Estimated by a model fitted to DFT

Formula & Functional & Remark & Result \\
\hline
Fm-3m Rb2SnCl6(100) on P42/nmc HfO2(001) & estimated r²SCAN+rVV10 & - & work per unit area to separate the interface into two free surfaces 0.3 J/m^2 \\
P-4m2 Ga2AsP(100) [zincblende (110)] on Pn-3m SiC2N4(110) & estimated r²SCAN+rVV10 & - & work per unit area to separate the interface into two free surfaces 0.4 J/m^2 \\
tetragonal Ta₂B(101) covered by CsCl-type ErMg(100) & estimated r²SCAN+rVV10 & - & work per unit area to separate the interface into two free surfaces 3.4 J/m^2 \\
Cu(111)/rock salt-type ScN(001) & estimated r²SCAN+rVV10 & this method failed its lab check & reversible work per unit area to separate the interface into two free surfaces 1.6 J/m^2 \\